ML-r2SCAN gives Y at infinite dilution in Dy (dysprosium) (P6_3/mmc, #194) an enthalpy of solution from the pure element of 0.1 eV.

ML-r2SCAN gives Sn at infinite dilution in alpha-chromium an enthalpy of solution from the pure element of 1.1 eV.